## Ba₂AgGaSe₅ (110) (Cmc2₁)
ML-r2SCAN+rVV10 results
E_vac − E_VBM: 4.61 eV

## Sc₂Mn₁₀Te₄Mo₃O₃₆ (1-10) (P-1), from the bulk band edges
ML-hybrid DFT (HSE06) results
E_vac − E_VBM: 6.75 eV

## Al₂Pd₃Cu (P-1)
ML-DFT (r2SCAN) results
ωp: 6.02 eV

## Ni with Ti in solid solution (450 K)
ML-DFT (r2SCAN) results
Gibbs energy of GB segregation: -0.42 eV

## Ca2Gd9S36Br19O12 (Amm2)
ML-DFT (r2SCAN) results
modulus of elasticity in shear: 8.1 GPa

## crystalline Zr₃MoN₄ gate electrode on a-HfO₂
ML-DFT (r2SCAN) results
remark: a learned potential made the glass; this method failed a lab check
gate electrode EWF: 3.48 eV

## ThSe₂(100) [Pnma]/TiNiSn(110) [F-43m] junction
ML-r2SCAN+rVV10 results
remark: this method failed a lab check
interface separation energy: 1.66 J m⁻²

## a-Al₁₄.₁Si₉.₉P₆.₇B₄.₆O₆₄.₇
ML-r2SCAN+rVV10 results
remark: a learned potential made the glass
ΔEf: -2.88 eV/atom

## NiAl deposited on Ge(111)
ML-r2SCAN with HSE06 band edges results
remark: this method failed a lab check
n-type Schottky barrier: 0.56 eV

## ScPdAu (I4mm)
ML-DFT (r2SCAN) results
predicted band-gap energy: 0.00 eV

## Hf₃Ge(100) [P4₂/n] on a BaTiO₃(010) [Amm2] substrate
ML-r2SCAN+rVV10 with HSE06 band edges results
remark: this method failed a lab check
n-type Schottky barrier: 0.14 eV

## PtS₂(0001) [P-3m1]/PdF₄(100) [Fdd2] junction
ML-r2SCAN+rVV10 results
remark: this method failed a lab check
interface separation energy: 0.69 J m⁻²

## a-Hf₂₀.₂Mg₁₀.₇La₇.₂O₆₁.₉
ML-r2SCAN with HSE06's shift results
remark: a learned potential made the glass; this method failed a lab check
predicted Tauc gap: 5.56 eV

## potassium trithiostannate (P-1)
ML-DFT (r2SCAN) results
isotopically pure average lattice thermal conductivity at room temperature (r2SCAN, BTE): 0.67 W/(m K)

## thallium vanadium sulfide (I-43m)
ML-r2SCAN+rVV10 results
bulk modulus B0: 31.0 GPa

## amorphous SiO₂–HfO₂ dielectric stack incorporating a layer of Nd–Sm–O with cation fractions of 75% Nd and 25% Sm
ML-DFT (r2SCAN) results
remark: a learned potential made the glass; this method failed a lab check; the HfO2 is largely crystalline
gate threshold voltage shift: -0.562 V

## ScTaN₂ (R3m)
ML-r2SCAN, quasi-harmonic to first order results
αV/3 at room temperature (r2SCAN): 5.3 10⁻⁶/K

## In0.25Ga0.75As0.125Sb0.875/Zn0.9375Cd0.0625Te on GaSb(110)
ML-HSE06 + SOC results
remark: this method failed a lab check
Ev(In₀.₂₅Ga₀.₇₅As₀.₁₂₅Sb₀.₈₇₅) - Ev(Zn₀.₉₃₇₅Cd₀.₀₆₂₅Te): 0.76 eV

## In2Ge3BiO10 (P3m1)
ML-DFT (r2SCAN) results
bulk modulus B0: 146 GPa

## Hf₂Zr₄Al₃N₃ (C2/c)
ML-DFT (r2SCAN) results
bulk modulus B0: 154 GPa

## MgSc₂WTe₆ (P-1)
ML-DFT (r2SCAN) results
ωp: 0.82 eV

## Ag with La in solid solution (650 K)
ML-DFT (r2SCAN) results
Gibbs energy of GB segregation: -0.92 eV

## LaAu₈Ga₄ (114) (I4/mmm)
ML-DFT (r2SCAN) results
work function Φ: 4.40 eV

## Fr₄Mg₃Po₄Au (C2)
ML-hybrid DFT (HSE06) results
predicted band-gap energy: 1.51 eV

## LaYIrGe₂ (40-1) (C2/m)
ML-DFT (r2SCAN) results
surface formation energy: 1.12 J m⁻²

## FeNi₄Pd₃ (I4/mmm)
ML-DFT (r2SCAN) results
ωp: 5.89 eV

## Y₃Cu₁₁ (Immm), Cu/Y site exchange, charge: 0
ML-DFT (r2SCAN) results
formation energy of a close antisite pair: 1.99 eV

## ErFe₄MoRh₃ (11-26) (R-3m)
ML-DFT (r2SCAN) results
work function Φ: 4.04 eV

## YIr deposited on GaSb(001)
ML-DFT (r2SCAN) results
interfacial energy γ: -0.12 J m⁻²

## Pd (Fm-3m), dilute Al solute
ML-DFT (r2SCAN) results
enthalpy of solution from the pure element: -2.68 eV

## ordered NaInSe₁.₅S₀.₅ (C2), Na/Se site exchange, charge: 0
ML-DFT (r2SCAN) results
formation energy of a close antisite pair: 2.69 eV

## CuCl(110) [F-43m]/Mg₂Si(110) [Fm-3m], lattice match 2
ML-r2SCAN+rVV10 with HSE06 band edges results
Ev(CuCl) - Ev(Mg₂Si): -1.15 eV